Estimated by a model fitted to DFT

Calculations on a vacancy of Hf next to interstitial N in monoclinic HfO2 [P21/c] with surrogate DFT-HSE06 (remark: shallow levels aren't counted) yield a transition level above valence band (-3/-5) of 4.25 eV. Calculations on the (F(O)–Mg(Be)) defect complex in wurtzite beryllium oxide [P6_3mc, #186] with surrogate DFT-HSE06 yield a binding energy (positive if they attract) (F_O(-1) + Mg_Be(0) → F_O–Mg_Be(-1)) of 1.58 eV. With ML-DFT-HSE06, we obtain for an O interstitial defect adjacent to a vanadium interstitial defect in wurtzite aluminum nitride [P6_3mc, #186] a binding energy (positive if they attract) (between neutral defects) of 3.91 eV. With surrogate DFT-r2SCAN, we obtain for Ru hopping between interstitial positions in bulk 2H-tungsten diselenide (neutral) a migration barrier of 1.4 eV. Calculations on the (Ti(Zn)–Ti(Zn)) defect complex in sphalerite zinc selenide with surrogate DFT-HSE06 (remark: shallow levels aren't counted) yield a transition level below conduction band (+1/0) of 0.77 eV. With ML-predicted DFT-HSE06, we obtain for Ag on Al's site next to interstitial N in α-Al2O3 [R-3c] a binding energy (positive if they attract) (Fermi level at the valence band's top) of 0.32 eV. With surrogate DFT-HSE06, we obtain for the (Li(Si)–Mg(Si)) defect complex in beta-silicon nitride (remark: shallow levels aren't counted) a transition level above valence band (-1/-2) of 1.63 eV. Calculations on the Se–vacancy pair moving on the O sublattice in zircon-type hafnium silicate (neutral) with ML-estimated DFT-r2SCAN yield a migration barrier of 4.25 eV. With ML-DFT-HSE06, we obtain for the (I(C)–S(C)) defect complex in cubic diamond (carbon) (remark: shallow levels aren't counted) a transition level above valence band (0/-1) of 4.33 eV. With ML-predicted DFT-HSE06, we obtain for Ti on Si's site next to vanadium (V, which isn't a vacancy) on Si's site in 4H-SiC [P63mc] a binding energy (positive if they attract) (Ti_Si(0) + vanadium_Si(-1) → Ti_Si–vanadium_Si(-1)) of 0.19 eV. Calculations on the (Cu(i)–Ni(i)) defect complex in diamond cubic silicon [Fd-3m, #227] with estimated DFT-HSE06 yield a binding energy (positive if they attract) (between neutral defects) of 0.18 eV. Calculations on Hf on Y's site next to W on Y's site in cubic Y2O3 [Ia-3] with ML-estimated DFT-HSE06 yield a binding energy (positive if they attract) (Hf_Y(0) + W_Y(-1) → Hf_Y–W_Y(-1)) of 0.74 eV. With surrogate DFT-HSE06, we obtain for interstitial Cu next to interstitial Li in Si2N2O [Cmc21] (remark: shallow levels aren't counted) a transition level above valence band (0/-2) of 6.04 eV. Calculations on the (B(Ga)–Cl(i)) defect complex in wurtzite gallium nitride [P6_3mc, #186] with ML-DFT-HSE06 yield a binding energy (positive if they attract) (B_Ga(0) + Cl_i(-1) → B_Ga–Cl_i(-1)) of 1.03 eV. With ML-predicted DFT-HSE06, we obtain for the (Sn(In)–Te(O)) defect complex in InGaZnO4 (IGZO) [P2/m, #10] (chemically ordered alloy) a binding energy (positive if they attract) (Sn_In(+1) + Te_O(+2) → Sn_In–Te_O(+3)) of -0.8 eV. With estimated DFT-r2SCAN, we obtain for the W–vacancy pair moving on the Si sublattice in orthorhombic nickel monosilicide a migration barrier of 1.83 eV. With ML-DFT-HSE06, we obtain for Hf on Zr's site next to Se on O's site in monoclinic ZrO2 [P21/c] (remark: shallow levels aren't counted) a transition level above valence band (+4/+2) of 0.91 eV. With ML-estimated DFT-HSE06, we obtain for the (As(Zr)–Si(Zr)) defect complex in ordered Hf0.5Zr0.5O2 [Pc, #7] (chemically ordered alloy) (remark: shallow levels aren't counted) a transition level below conduction band (+1/-1) of 2.09 eV. With ML-DFT-HSE06, we obtain for I on O's site next to In on Sn's site in α-SnO [P4/nmm] a binding energy (positive if they attract) (between neutral defects) of 1.02 eV. Calculations on S on Ge's site next to interstitial Na in diamond-cubic Ge [Fd-3m] with ML-estimated DFT-HSE06 (remark: shallow levels aren't counted) yield a transition level below conduction band (+1/-1) of 0.03 eV. With ML-estimated DFT-HSE06, we obtain for the (Zr(Ga)–Na(i)) defect complex in beta-gallium oxide a binding energy (positive if they attract) (Fermi level at the conduction band's bottom) of -0.34 eV. With ML-DFT-r2SCAN, we obtain for Mo hopping between interstitial positions in zincblende zinc telluride (+4 charge state) a migration barrier of 1.44 eV. Calculations on the (C(O)–Be(i)) defect complex in α-quartz silica with ML-predicted DFT-HSE06 yield a binding energy (positive if they attract) (C_O(0) + Be_i(0) → C_O–Be_i(0)) of 4.39 eV. With surrogate DFT-HSE06, we obtain for a Si-on-O substitution adjacent to a vanadium interstitial defect in bixbyite indium oxide [Ia-3, #206] a binding energy (positive if they attract) (Si_O(+2) + vanadium_i(+3) → Si_O–vanadium_i(+5)) of -0.97 eV. Calculations on the (Ge(Al)–I(O)) defect complex in rhombohedral lanthanum aluminate [R-3c, #167] with estimated DFT-HSE06 yield a binding energy (positive if they attract) (Fermi level at the conduction band's bottom) of 0.43 eV. Calculations on the (Ag(Ga)–F(i)) defect complex in zincblende gallium arsenide with ML-estimated DFT-HSE06 yield a binding energy (positive if they attract) (Ag_Ga(-1) + F_i(+1) → Ag_Ga–F_i(0)) of 0.52 eV. With surrogate DFT-HSE06, we obtain for a complex of a Ge substitutional on Ce and a Sc substitutional on Ce in ceria (CeO2) [Fm-3m, No. 225] a binding energy (positive if they attract) (between neutral defects) of 0.49 eV. Calculations on Mn migration by the interstitial mechanism in Sc2O3 [Ia-3] (bixbyite, charge +2) with estimated DFT-r2SCAN yield a migration barrier of 1.12 eV. With estimated DFT-HSE06, we obtain for F on O's site next to interstitial Cu in rutile SnO2 [P42/mnm] a binding energy (positive if they attract) (F_O(+1) + Cu_i(+2) → F_O–Cu_i(+3)) of -0.71 eV. With ML-DFT-r2SCAN, we obtain for Pd hopping between interstitial positions in α-quartz germanium dioxide (+3 charge state) a migration barrier of 0.8 eV. With estimated DFT-r2SCAN, we obtain for As hopping between interstitial positions in garnet YAG (+3 charge state) a migration barrier of 1.23 eV.